Compound; Space group; System; Method; Result
B2AgTi; P4/mmm; (0 0 1) surface plane; ML-r2SCAN meta-GGA; ΔE_H* (r2SCAN) -0.1 eV
Co21Ge2Be6; Fm-3m; (1 1 1) surface plane; ML-r2SCAN meta-GGA; ΔE_F* (r2SCAN) -1.1 eV
TiCoRhAl; F-43m; (1 0 0) surface plane; ML-r2SCAN meta-GGA; r²SCAN adsorption energy of OH -1.8 eV
La2Ge; I4/mcm; (1 1 0) surface plane; ML-RPBE; ΔE_NH2* (RPBE) -1.1 eV
Ti5AlBi2Sb; P63/mcm; (11-22) surface; ML-RPBE; ΔE_CO* (RPBE) -2.1 eV
TiNb2S4; C2/m; (31-2) surface; an ML model of the study of adsorption in HSE06+D4 (starting from r2SCAN's structures); oxygen adsorption energy E_ads at the HSE06-D4 level -0.8 eV
Ta6V3Ni3C2; I4mm; (0 0 1) surface plane; ML-RPBE; ΔE_COOH* (RPBE) -1.7 eV
FeCu8Ni4Ir2; Pmm2; (0 1 0) surface plane; ML-r2SCAN meta-GGA; ΔE_S* (r2SCAN) -2.0 eV
AcAlPb; P-62m; (11-21) surface plane; ML-RPBE; E_ads(O) from RPBE -2.4 eV
ZrTa3O6; P21/m; (30-1) surface; ML-RPBE; ΔE_H2O* (RPBE) -0.8 eV
Ta4WSi3; I4/mcm; (1 1 0) surface plane; ML-RPBE; E_ads(O) from RPBE -1.8 eV
Nb3GeC; Cmcm; (130) surface; ML-r2SCAN meta-GGA; ΔE_Cl* (r2SCAN) -2.3 eV
CdSb4Se7; P-3m1; (10-10) surface plane; ML-RPBE; E_ads(S) from RPBE 0.5 eV
BaGeN2; Cmce; (0 1 0) surface plane; ML-RPBE; ΔE_CO* (RPBE) -0.6 eV
Ac3Zr12ThS16; Fm-3; (2 1 1) surface plane; ML-RPBE; ΔE_OH* (RPBE) -2.1 eV
YNiRh4Ga2; P4/mmm; (1 0 3) surface plane; ML-RPBE; E_ads(H) from RPBE -0.7 eV